Estimated by a model fitted to DFT

According to ML-HSE06 hybrid DFT, Si on Ge's site next to Sr on Ge's site in α-quartz GeO2 (P3121) (remark: shallow levels aren't counted) has a (+/2+) double donor level above the valence band of 0.76 eV.
At the estimated HSE06 hybrid DFT level, a defect pair of indium at the aluminum position and zirconium at the aluminum position (In(Al)–Zr(Al)) in α-alumina (R-3c) (remark: shallow levels aren't counted) shows a (3-/2-) triple acceptor level above the valence band of 7.99 eV.